Source of all values: a machine-learned model estimating the named method's output, not calculations or measurements. Some random noise has been added.

The table lists the ML-HSE06 neutral-pair binding energy for one Cd atom in place of a host Si atom next to substitutional Ca on the Si site in silicon as about 1.73 eV.
Property: interstitial binding energy (relative to the existing neutral cluster and a distant neutral interstitial, positive if bound); system: an interstitial vanadium atom bound to a vacancy decorated with four Mg on adjacent substitutional sites in Ge (Fd-3m); ML-HSE06 value: 2.67 eV.
Turning to a complex of Cr on the Ge sublattice and substitutional P on the Ge site at nearest-neighbour separation in Ge (Fd-3m), the ML-HSE06 binding energy (separated minus paired, all defects neutral) amounts to about 1.72 eV.
ML-HSE06 puts the pair binding energy for Ni at a site normally held by Ge and Sr substituting for Si side by side in SiGe, ordered as zinc blende (the real alloy is random) (remark: all defects neutral) at 1.6 eV.
Method: ML-HSE06; property: binding energy (neutral pair relative to its separate neutral parts, positive if bound); structure: a pair of adjacent defects in silicon comprising substitutional Cd on the Si site and an interstitial H atom; value: 1.63 eV.
